Estimated by a model fitted to DFT

2H-AlN, one Ta atom in place of a host Al atom with S occupying one N site as its nearest neighbour by ML-HSE06 (remark: shallow levels aren't counted) → transition level below conduction band (+3/+2) 2.93 eV
wurtzite BeO [P63mc], Hf on the Be site next to Hf substituting for Be by ML-HSE06 (remark: shallow levels aren't counted) → transition level below conduction band (+1/0) 2.94 eV
α-Al2O3, C interstitial beside a Cl_O substitution by surrogate HSE06 (remark: shallow levels aren't counted) → -1/-3 level below the conduction band minimum 0.09 eV
fluorite CeO2, Ta-on-Ce substitution directly beside interstitial O by ML-HSE06 (remark: shallow levels aren't counted) → transition level below conduction band (-1/-2) 0.03 eV
α-quartz SiO2, Nb substituting for Si directly beside the H_i defect by ML-estimated HSE06 (remark: shallow levels aren't counted) → transition level below conduction band (+2/+1) 4.5 eV
MgO [Fm-3m], nearest-neighbor pair of a Sb_Mg substitution and an In atom occupying a Mg site by ML-predicted HSE06 (remark: shallow levels aren't counted) → -1/-2 level below the conduction band minimum 0.14 eV
4H-SiC [P63mc], B_C substitution next to Zn substituting for C by ML-HSE06 (remark: shallow levels aren't counted) → transition level below conduction band (+1/0) 2.32 eV
zinc-blende ZnS [F-43m], Ti_Zn-Y_Zn pair by ML-predicted HSE06 (remark: shallow levels aren't counted) → ε(+1/0) measured down from the conduction band edge 0.38 eV
monoclinic ZrO2, Cu_Zr-Sr_Zr pair by ML-estimated HSE06 (remark: shallow levels aren't counted) → distance of the 0/-1 level below the conduction band 4.36 eV
sinoite (Si2N2O), complex of substitutional copper on the silicon sublattice and the nitrogen vacancy by estimated HSE06 (remark: shallow levels aren't counted) → -2/-3 transition level relative to the CBM (downward) 0.64 eV
β-Ga2O3, Br at a site normally held by O and Be on the Ga sublattice side by side by ML-estimated HSE06 (remark: shallow levels aren't counted) → transition level below conduction band (+1/0) 3.47 eV
diamond cubic Si [Fd-3m], nearest-neighbour pair of a single Mn interstitial and the Ag-on-Si substitution by surrogate HSE06 (remark: shallow levels aren't counted) → charge transition level (+1/0) below the conduction band minimum 0.81 eV
HfO2 [Pca21], W at a site normally held by Hf immediately neighbouring the Mn_Hf substitutional defect by estimated HSE06 (remark: shallow levels aren't counted) → depth of the +3/+2 level below the CBM 5.14 eV
anatase TiO2, nearest-neighbor pair of an extra, interstitial Na atom and Cl in place of one O atom by ML-predicted HSE06 (remark: shallow levels aren't counted) → distance of the +4/+2 level below the conduction band 2.61 eV
beta-Si3N4, first-neighbour pair formed by Zr on the Si sublattice and the Al_Si substitutional defect by ML-predicted HSE06 (remark: shallow levels aren't counted) → CBM-referenced depth of ε(-1/-2) 0.75 eV
hafnon, HfSiO4, Mo on the Si site next to substitutional N on the O sublattice by estimated HSE06 (remark: shallow levels aren't counted) → energy of the +6/+3 transition below the conduction band bottom 6.83 eV